Calculated results with some random noise added

4H-SiC, substitutional P on the Si sublattice paired with a C vacancy / approximate HSE06 / binding energy of the +3 complex -1.26 eV